Machine-learning estimates, not calculations

At the estimated HSE06 level, Ti on the Hf sublattice next to Mn at a site normally held by Hf in monoclinic HfO2 shows a neutral complex dissociation energy of 0.12 eV.